Surrogate-model predictions

estimated r²SCAN+rVV10 run on Fm-3m ScS(100) on P-3m1 Ag2F(10-10) finished: work of separation = 2 J/m²
estimated r²SCAN+rVV10 run on interface between Sb (0001) and TiO2 (001) (brookite type) (remark: this method failed a lab check: a work of adhesion's change between two substrates) finished: work of separation = 0.3 J/m²
estimated r²SCAN+rVV10 run on TaC (100) [Fm-3m]/ZrH2 (112) [I4/mmm] stack finished: work of separation = 2.1 J/m²
estimated r²SCAN+rVV10 run on Fm-3m ScB12(110) on Pna21 CdP2(110) (remark: this method failed a lab check: work of separation) finished: work of separation = 2 J/m²
estimated r²SCAN+rVV10 run on interface between NiAl (110) and rock salt-type LiCl (110) (remark: this method failed a lab check: a work of adhesion's change between two substrates) finished: work of separation = 0.4 J/m²
estimated r²SCAN+rVV10 run on Fd-3m Fe3O4(111) on P-62m TaN(10-10) finished: work of separation = 4.3 J/m²
estimated r²SCAN+rVV10 run on P63/mmc Ti2AlC(0001) on Fm-3m Pb(100) finished: work of separation = 2.6 J/m²
estimated r²SCAN+rVV10 run on ThO2 (111) [Fm-3m]/Sr2PdO3 (001) [Immm] stack finished: work of separation = 1 J/m²
estimated r²SCAN+rVV10 run on Ru (0001) [P6_3/mmc]/MgAg (100) [Pm-3m] stack finished: work of separation = 3 J/m²
estimated r²SCAN+rVV10 run on Rh(111) on Mo-ended MoB2(0001) (rhombohedral MoB2 structure) (remark: this method has passed no lab check, and failed one on pairs that react) finished: work of separation = 5.5 J/m²
estimated r²SCAN+rVV10 run on Hf2Si (001) [I4/mcm]/LiTl (100) [Pm-3m] stack finished: work of separation = 2.6 J/m²
estimated r²SCAN+rVV10 run on V2AlC (10-10) [P6_3/mmc]/B6P (10-11) [R-3m] stack (remark: this method failed a lab check: work of separation) finished: work of separation = 2.1 J/m²
estimated r²SCAN+rVV10 run on Nb3B4 (001) [Immm]/InGaSb2 (001) [P-4m2] [zincblende (100)] stack (remark: this method failed a lab check: work of separation) finished: work of separation = 2.7 J/m²
estimated r²SCAN+rVV10 run on CuAl (10-1) [C2/m]/Sr2Ge (010) [Pnma] stack (remark: this method failed a lab check: work of separation) finished: work of separation = 1.8 J/m²
estimated r²SCAN+rVV10 run on In (001) [I4/mmm]/TiRe (110) [Pm-3m] stack finished: work of separation = 2.9 J/m²
estimated r²SCAN+rVV10 run on P63/mmc AlTi4N3(0001) on I4/mmm Bi2O2Te(112) (remark: this method failed a lab check: work of separation) finished: work of separation = 4.3 J/m²
estimated r²SCAN+rVV10 run on P42/mnm RuO2(100) on F-43m GaN(100) (remark: this method failed a lab check: work of separation) finished: work of separation = 4 J/m²
estimated r²SCAN+rVV10 run on I41/a SrMoO4(001) on R-3m NaInSe2(01-12) finished: work of separation = 0.4 J/m²
estimated r²SCAN+rVV10 run on interface between Pd (111) and FeB-type TiSi (001) (remark: this method has passed no lab check, and failed one on pairs that react) finished: work of separation = 4.2 J/m²
estimated r²SCAN+rVV10 run on Ti3AlC2 (0001) [P6_3/mmc]/SrO (100) [Fm-3m] stack (remark: this method failed a lab check: work of separation) finished: work of separation = 0.9 J/m²
estimated r²SCAN+rVV10 run on CrSBr (001) [Pmmn]/Ba2ZnSb2 (010) [Ibam] stack finished: work of separation = 0.4 J/m²
estimated r²SCAN+rVV10 run on TaN (11-20) [P-62m]/TiB2 (10-11) [P6/mmm] stack finished: work of separation = 2.7 J/m²
estimated r²SCAN+rVV10 run on I4/mmm Ba4Sb2O(101) on Fm-3m CdF2(110) finished: work of separation = 1.3 J/m²
estimated r²SCAN+rVV10 run on GeO2 (101) [P4_2/mnm]/GeS (100) [Pnma] stack finished: work of separation = 0.4 J/m²
estimated r²SCAN+rVV10 run on Ru5Si3 (010) [Pbam]/Bi2In4S9 (100) [P2_1/m] stack (remark: this method failed a lab check: work of separation) finished: work of separation = 1.4 J/m²
estimated r²SCAN+rVV10 run on TiC (100) [Fm-3m]/Cs2S (001) [Pnma] stack (remark: this method failed a lab check: work of separation) finished: work of separation = 0.4 J/m²
estimated r²SCAN+rVV10 run on interface between Pb (001) and rock salt-type VC (001) (remark: this method has passed no lab check, and failed one on pairs that react) finished: work of separation = 0.9 J/m²
estimated r²SCAN+rVV10 run on interface between Ce (001) and orthorhombic perovskite-type NaTaO3 (001) (remark: this method failed a lab check: a work of adhesion's change between two substrates) finished: work of separation = 1.7 J/m²
estimated r²SCAN+rVV10 run on I4/mmm MoSi2(101) on P4/mmm TiAl(110) finished: work of separation = 3.5 J/m²
estimated r²SCAN+rVV10 run on Fm-3m Rh(100) on Fm-3m Li2Te(111) (remark: this method failed a lab check: work of separation) finished: work of separation = 1.5 J/m²
estimated r²SCAN+rVV10 run on TiB2 (10-12) [P6/mmm]/Rb2SnCl6 (100) [Fm-3m] stack (remark: this method failed a lab check: work of separation) finished: work of separation = 1.4 J/m²
estimated r²SCAN+rVV10 run on Nb21S8 (100) [I4/m]/YN (100) [Fm-3m] stack (remark: this method failed a lab check: work of separation) finished: work of separation = 2.1 J/m²